According to ML-r²SCAN, SiGePt2Se6O18 (P-1) (at 300 K) has an isotope-pure lattice thermal conductivity (LTC) of 4.0 W/m·K.
According to ML-r²SCAN, a (11-1) slab of Li15Mg4Al7Sn4O30 (C2) has a γ_surf of 1.25 J m⁻².
According to ML-HSE, ScTi2PO8 (C222) has a predicted band gap E_g of 3.83 eV.
According to ML-r2SCAN+rVV10 with HSE06 band edges, Fm-3m NaF(100) on P3_221 SiO2(01-11) has a ΔE_v (NaF relative to SiO2) of -0.12 eV.
According to ML-r2SCAN+rVV10, amorphous W13.7Nb10.2Sc2.5Zr1.1O72.5 (remark: a learned potential made the glass) has a ΔE_f of -2.57 eV/atom.
According to ML-r2SCAN+rVV10, amorphous B:H (89 at.% B and 11 at.% H, mass density 2.656 g cm⁻³) (remark: a learned potential made the glass) has a Young's modulus (Y) of 471 GPa.
At the ML-r2SCAN+rVV10 with HSE06 band edges level, P63/mmc TaS2(0001) on P21/c GeS2(001) (remark: this method failed a lab check) shows an n-type SBH of 2.24 eV.
At the ML-r²SCAN level, NbPt2 (Immm) shows a bulk resistivity at room temperature of 11.9 μΩ cm.
According to ML-r²SCAN, Hf3Si2 on GaN(0001) has an interface energy of -0.11 J m⁻².
At the ML-r2SCAN+rVV10 with HSE06 band edges level, P2_13 ZrOS(110) on Fd-3m ZnAl2O4(100), fit 2 shows a ΔE_v (ZrOS relative to ZnAl2O4) of 1.71 eV.
At the ML-r2SCAN, without spin-orbit coupling, over all directions level, DyCuS2 (Pnma) shows an average electron effective mass of 0.79 m₀.
According to ML-r2SCAN with hybrid band edges, a-Ge0.5Sc0.5O1.27N0.32 on a GaN substrate (remark: a learned potential made the glass; this method failed a lab check) has a conduction band offset (Ge0.5Sc0.5O1.27N0.32 relative to GaN) of 1.33 eV.
According to ML-r²SCAN, the (11-20) surface of Ba24Hf5RuO36 (P-3) has a VBM depth below vacuum of 2.05 eV.
According to ML-r²SCAN, lutetium orthotantalate (C2/m) has an incompressibility of 165 GPa.
At the ML-r2SCAN+rVV10 with HSE06 band edges level, C2/m CuAl(11-2) on Fm-3m Li3Sb(111) (remark: this method failed a lab check) shows an n-type SBH of 0.66 eV.
At the ML-r²SCAN level, Zr3Hf on amorphous SiO2 (remark: a learned potential made the glass; this method failed a lab check) shows an eWF of 3.68 eV.
At the ML-r²SCAN level, Sr2Rh2Ga3 (C2/m) shows an unscreened plasma frequency of 3.53 eV.
At the ML-GGA-PBEsol level, Sc4NbC5 (R-3m) shows an incompressibility of 196 GPa.
At the ML-r²SCAN level, Mg4VGeSb3 (R-3m) shows a predicted band gap E_g of 0.00 eV.
At the ML-r²SCAN level, Hf3N2 (C2/m) shows a bulk resistivity at room temperature of 42.7 μΩ cm.
According to ML-r2SCAN with hybrid band edges, a-Ta0.7Al0.3O1.6N0.4 on a 4H-SiC substrate (remark: a learned potential made the glass; this method failed a lab check) has a conduction band offset (Ta0.7Al0.3O1.6N0.4 relative to 4H-SiC) of -0.02 eV.
According to ML-r2SCAN+D4, Sb2OCl2 (R-3m) has an incompressibility of 21.2 GPa.
According to ML-r2SCAN+rVV10, amorphous tantalum-carbon-nitrogen (30 at.% Ta, 56 at.% C and 14 at.% N, mass density 2.196 g cm⁻³) (remark: a learned potential made the glass) has a ΔE_f of -0.19 eV/atom.
At the ML-r2SCAN+rVV10 level, BL TaOsTe4 (remark: this method failed a lab check) shows a work of separation of 0.364 J m⁻².
At the ML-r2SCAN+rVV10 level, a (100) slab of InCd2 (I4/mmm) shows an E_vac − E_F of 4.04 eV.
According to ML-r2SCAN+rVV10, the P2_1/m HfSe3(001)/Pnma Sb2Se3(101) interface (remark: this method failed a lab check) has a work of separation of 0.23 J m⁻².
According to ML-r2SCAN+rVV10, a single chromium impurity atom in elemental antimony (R-3m) has a solution enthalpy referenced to the pure solute element of 1.01 eV.
At the ML-r²SCAN level, a film of SbBe on a-ZrO2 (remark: a learned potential made the glass) shows a rigid work of separation of 1.96 J m⁻².
According to ML-PBEsol + SOC, MgVN2 (Pna2_1) has a bulk resistivity at room temperature of 91 μΩ cm.
According to ML-r2SCAN+rVV10 with HSE06 band edges, monolayer WS2 on Bi(01-12) (remark: this method failed a lab check) has an n-type SBH of 0.52 eV.
According to ML-r²SCAN, Hf10SrO21 (P-1) has a predicted band gap E_g of 4.71 eV.
At the ML-r2SCAN+rVV10 level, amorphous Sn71Si16Ga13 oxide (remark: a learned potential made the glass) shows a Young's modulus (Y) of 113 GPa.